Machine-learning estimates, not calculations

Pnnm CuSe2(101) on Imm2 Cu2GeTe3(010); estimated r2SCAN+rVV10; work of separation: 0.46 J/m²
R-3 Y6WO12 (01-12) covered by P213 CoSi (100); estimated r2SCAN+rVV10 (remark: this method failed a lab check: work of separation); work of separation: 1.17 J/m²